Machine-learning estimates, not calculations

Ta5Si3(110) (I4/mcm) on a CoSi(110) (P213) substrate by ML-predicted r²SCAN+rVV10 => work of separation 3.96 J/m²
CoPt(001) (P4/mmm) on a W2C(111) (Pbcn) substrate by ML-predicted r²SCAN+rVV10 => work of separation 4.67 J/m²
Bi2Ru2O7(111) (Fd-3m) on a NdPO4(001) (P21/c) substrate by ML-predicted r²SCAN+rVV10 (remark: this method failed a lab check: work of separation) => work of separation 1.14 J/m²
La(111)/LiYF4(112) by ML-predicted r²SCAN+rVV10 (remark: this method failed a lab check: a work of adhesion's change between two substrates) => work of separation 0.71 J/m²